Approximate values from a learned model for known or invented materials (not simulated directly):

Hf2Al3VNi3 [P6mm] was studied in ML-r²SCAN, where its largest spin moment within a sphere equals 1.57 μB.
Within ML-r²SCAN, Nb₃Ni₆Al₂ [Im3̄m, #229] is found to have a largest spin moment within a sphere of 0.29 μB.
Ca₂MnTeO₆ [Fm3̄m, #225] was studied in ML-r2SCAN+U, where its largest spin moment within a sphere equals 4.19 μB.
Within ML-r²SCAN, MnTeAs [P-62m] is found to have a largest spin moment within a sphere of 3.91 μB.
CeSrS₃ [Cmcm, #63] was studied in ML-r²SCAN, where its largest spin moment within a sphere equals 0.75 μB.
Mn₄ZnCu₃ [Immm, #71] was studied in ML-r²SCAN, where its largest spin moment within a sphere equals 3.85 μB.
Within ML-r²SCAN, Ti₂FeMoSb₂ [R3m, #160] is found to have a largest spin moment within a sphere of 1.17 μB.
Within ML-r²SCAN, MnNb [P4/mmm] is found to have a largest spin moment within a sphere of 3.02 μB.
CoSnF₅ [C2/c, #15] was studied in ML-r2SCAN+U, where its largest spin moment within a sphere equals 2.62 μB.
Fe₂Sc₃Ir₃ [Pm, #6] was studied in ML-r²SCAN, where its largest spin moment within a sphere equals 2.93 μB.
Within ML-r²SCAN, Y₃Ni [Pm3̄n, #223] is found to have a largest spin moment within a sphere of 0.10 μB.
Within ML-r²SCAN, Co₂Zn₂Al [I4mm, #107] is found to have a largest spin moment within a sphere of 1.19 μB.
Within ML-r2SCAN+U, Ba₂TaFe₂Rh₃O₁₂ [C2, #5] is found to have a largest spin moment within a sphere of 3.82 μB.
Cs2Rb6NpBi2Te6S6 [P-1] was studied in ML-r2SCAN+rVV10, where its largest spin moment within a sphere equals 2.83 μB.
CrSO₄ [F4̄3m, #216] was studied in ML-r2SCAN+U, where its largest spin moment within a sphere equals 3.01 μB.
V₅Ni₄P₄ [I4/m, #87] was studied in ML-r²SCAN, where its largest spin moment within a sphere equals 0.58 μB.